Estimates for ideal, clean interfaces

ML-predicted r2SCAN+rVV10 predicts that Fm-3m VN(100) on Cmcm CrB(111) has a work of separation of 2.09 J/m². ML-predicted r2SCAN+rVV10 predicts that the Ga(010)–MgF2(101) (rutile structure) interface (remark: this method failed a lab check: a work of adhesion's change between two substrates) has a work of separation of 0.4 J/m².